Estimates from a network trained on simulations for materials that may not exist.

Compound & Space group & System & Method & Formation energy [eV] \\
\hline
SnSr8CaSi4Se8 & Pmn21 & neutral Se vacancy, Se-rich & ML-r²SCAN & 4.6 \\
Gd-Rh-Be compound Gd3Rh7Be2 & No. 166 & neutral Va_Gd center, Gd-rich & ML-r²SCAN & 3.5 \\
Y6BeI12 (yttrium beryllium iodide) & No. 148 & neutral Va_I center, I-rich & ML-r²SCAN & 3.2 \\
Sr3GaO2 (strontium gallium oxide) & No. 107 & neutral Va_O center, O-rich & ML-GGA-PBEsol & 6.1 \\
Rb5DyO4 & Pbca & neutral O vacancy, O-rich & ML-r²SCAN & 5.1 \\
Nd5Ge3C & No. 162 & neutral Va_Nd center, Nd-rich & ML-r²SCAN & 3.3 \\
La2MgNpAg2GeO10 & No. 10 & neutral Va_O center, O-rich & ML-r²SCAN & 2.8 \\
Ba16Sb4N3 & No. 74 & neutral Va_Ba center, Ba-rich & ML-r²SCAN & 0.4 \\